Formula, Symmetry, Theory, Remark, Result
barium zirconate/K0.5Na0.5NbO3 interface on a (001) BaGeO3 substrate, -, an ML model of a dielectric-dependent hybrid + spin-orbit coupling, this method failed a lab check, valence band lineup (BaZrO3 measured from K0.5Na0.5NbO3) -0.2 eV
K2MnSe6Ti2, C2/m, ML-r2SCAN+rVV10, -, hole effective mass mh* 1.7 m₀